| formula | symmetry | case | functional | remark | transition level above valence band (+1/0) [eV] |
|---|---|---|---|---|---|
| sodium tetrahydridoborate | P42/nmc | silicon replacing boron (Si(B)) | ML-r2SCAN with HSE06 band edges | further charges may be stable | 5.2 |
| Ba2Mg2BiAsF2 | P4/nmm | Ga on Mg's site | ML-r2SCAN with HSE06 band edges | further charges may be stable | 1.1 |
| SnBaOS | Pbcm | interstitial hydrogen (H(i)) | ML-HSE06 hybrid DFT | further charges may be stable | 1.9 |
| Ga3Ca3SbSi2O14 | P321 | antimony vacancy defect (Vac(Sb)) | ML-r2SCAN with HSE06 band edges | further charges may be stable | 1.7 |
| polar orthorhombic zirconium(IV) oxide | - | nitrogen replacing oxygen (N(O)) | ML-r2SCAN with HSE06 band edges | further charges may be stable | 1.9 |
| zinc gallium oxide | Fd-3m | carbon replacing oxygen (C(O)) | ML-HSE06 hybrid DFT | further charges may be stable | 2.4 |
| stannic sulfide | Ibam | antimony replacing tin (Sb(Sn)) | ML-r2SCAN+rVV10 with HSE06 band edges | further charges may be stable | 1.5 |
| InScS3 | Cmc21 | magnesium replacing scandium (Mg(Sc)) | ML-HSE06 hybrid DFT | further charges may be stable | 0.1 |
| Ba3Nb2O18P4 | P-1 | interstitial hydrogen (H(i)) | ML-r2SCAN with HSE06 band edges | further charges may be stable | 3.5 |
| Ca5BaTe6 | C2/m | dysprosium replacing calcium (Dy(Ca)) | ML-r2SCAN+rVV10 with HSE06 band edges | further charges may be stable; 4f levels left out | 2.3 |
| calcium monosulfide | Fm-3m | manganese replacing calcium (Mn(Ca)) | ML-HSE06 hybrid DFT | further charges may be stable | 0.3 |
| BiAsO4 | I41/amd | F on O's site | ML-r2SCAN with HSE06 band edges | further charges may be stable | 2.7 |